Machine-learning estimates, not calculations

Within estimated r2SCAN+rVV10, Au(001) on KMgF3(110) (cubic perovskite structure) (remark: this method failed a lab check: a work of adhesion's change between two substrates) is found to have a work of separation of 0.45 J/m².
Within estimated r2SCAN+rVV10, a film of rhombohedral Bi$_{3}$Se$_{4}$(0001) on monoclinic Cu$_{2}$SiS$_{3}$(010) (remark: this method failed a lab check: work of separation) is found to have a work of separation of 0.27 J/m².
Within estimated r2SCAN+rVV10, a film of cubic HfC(100) on enargite-type Cu$_{3}$PSe$_{4}$(110) (remark: this method failed a lab check: work of separation) is found to have a work of separation of 1.15 J/m².
Within estimated r2SCAN+rVV10, a film of orthorhombic Fe$_{3}$Al$_{2}$Si$_{4}$(010) on fcc Ni(100) is found to have a work of separation of 4.49 J/m².